Estimates, from a fitted model

# ML-estimated phononic thermal conductivity [W/(m K)]; ML-estimated bulk modulus K [GPa]; ML-estimated modulus of elasticity [GPa]; ML-estimated formation enthalpy [eV per atom]; ML-estimated linear thermal expansion coefficient [10⁻⁶/K]
LiIn3Se3S2 | 2.89 33.2 41.8 -0.8 10.6
Pt0.995Mn0.005As2 | 18.8 214 232 -0.60 7.6
AgCr3P2S10 | 2.10 45.1 62 -0.62 11.1
FeIn | 2.44 84 113 0.02 16.2
In2SbS | 2.05 52 50 -0.37 12.6
V0.16Nb0.64FeSb | 6.8 135 189 -0.27 9.5
OsBi2Te | 1.53 64 65 -0.05 11.3
CuIn0.75Al0.25Te2 | 3.65 45.3 54 -0.37 9.2
Ca3.6Tm0.4Bi3 | 1.08 41.6 55 -1.0 17.5
Ce0.91Fe3.3Pd0.7Sb11.97 | 1.26 86 129 -0.25 13.4
Cu3PS1.3Se2.7 [Pmn21] | 2.12 80 80 -0.26 11.3
Nb0.768V0.032CoSb | 3.76 141 186 -0.35 9.2
Ta0.81CoSb0.96As0.04 | 3.02 153 194 -0.32 8.8
Yb0.94Os0.4Fe3.6Sb12.07 [Im-3, #204] | 1.18 91 129 -0.19 13.0
GeBi3YTe7 | 0.52 37.8 49.9 -0.47 16.0
GeSbTe3 [R-3] | 0.77 34.9 38.6 -0.13 14.9